Every entry in this file is a machine-learned estimate of what the listed functional would return, not a calculated or measured result. Some random noise has been added.

For an interstitial molybdenum atom at an interface site in the SrGe/Si(110) stack (remark: an idealized interface), the ML-r2SCAN segregation energy (negative when the best interface site is more stable than a site inside the semiconductor) is -1.2 eV.
Turning to an arsenic–silicon defect pair (As$_{\mathrm{O}}$–Si$_{\mathrm{O}}$) in antiferrodistortive STO, the ML-HSE06 E$_{bind}$ for neutral pair from neutral constituents (positive = bound) amounts to 2.31 eV.
According to ML-HSE06, the binding energy (positive if they attract) (between neutral defects) for a C–Cr defect pair (C$_{O}$–Cr$_{i}$) in rutile tin dioxide (P4$_{2}$/mnm) equals about 4.7 eV.
The ML-r2SCAN dopant segregation energy (best interface site relative to the semiconductor interior, negative if the interface is preferred) for a single hafnium interstitial at the interface of Si(100) with an overlayer of V$_{3}$B$_{2}$ (remark: an idealized interface) is -2.4 eV.
Entry for the fluorine-magnesium pair (F_{Ge}–Mg_{Ge}) in diamond-cubic Ge: ML-HSE06 binding energy of the complex (neutral pair from neutral constituents, positive means attraction) = about 2.81 eV.
ML-r2SCAN+rVV10 puts the relaxed separation energy per unit area for the In(101)/ScB$_{2}$(10$\bar{1}$1) junction incorporating 13.1 atoms of boron per square nanometre (remark: this method has passed no lab check, and failed one on pairs that react) at 1.5 J m-2.
The ML-HSE06 neutral-interstitial binding energy for interstitial sodium trapped by a complex of one vacancy and two As on adjoining lattice sites in silicon-I is about 1.90 eV.
Note on the antimony–silver complex (Sb_O–Agᵢ) in alpha-quartz silica (P3₂21, no. 154): Eb (positive if bound) for neutral defects with ML-HSE06 is about 3.81 eV.
The table lists the ML-r2SCAN work of separation for the Pt(001)/Hf-terminated SrHfO$_{3}$(010) interface after the addition of 7.5 atoms of nitrogen per square nanometre (remark: not checked against measurements) as 0.2 J m-2.
At the ML-HSE06 level, the binding energy (positive if they attract) (between neutral defects) for a nearest-neighbor Cu_C–Ruᵢ pair in cubic diamond (carbon) is 5.9 eV.
If ML-r2SCAN+rVV10 is used for the Mo(110)/V-terminated SrVO$_{3}$(001) boundary decorated with 9.1 atoms of nitrogen per square nanometre (remark: this method has passed no lab check, and failed one on pairs that react), the resulting relaxed separation energy per unit area is about 1.3 J m-2.
Within the ML-r2SCAN approximation, the relaxed work of separation for the Li(110)/ZnO(10$\bar{1}$0) boundary decorated with a sheet density of 1.4e15 titanium atoms per cm² (remark: not checked against measurements) takes the value 1.5 J m-2.
The segregation energy obtained with ML-r2SCAN for sulfur at a site normally held by Si at the buried interface of CoSi-covered Si(110) (remark: an idealized interface) is -2.59 eV.
The entry for a defect pair of interstitial Na and substitutional Te in Si records the ML-HSE06 binding energy for neutral defects (positive = bound) as 0.4 eV.
According to ML-HSE06, the neutral binding energy (referenced to the two isolated neutral defects, positive if pairing is favoured) for a defect pair in ML WS$_{2}$ with iron substituting for W next to antimony at a site normally held by S equals 1.61 eV.
When the Cu(001)/MoB(112) junction incorporating an amount of sulfur equivalent to 0.62 ML (remark: not checked against measurements) is treated with ML-r2SCAN, the relaxed work of separation (impurity left on the energetically preferred surface) is 1.0 J m-2.
ML-HSE06 interstitial binding energy (relative to the existing neutral cluster and a distant neutral interstitial, positive if bound) for diamond-cubic Ge (Fd-3m) containing interstitial hafnium attached to a single SeV defect: about 3.1 eV.
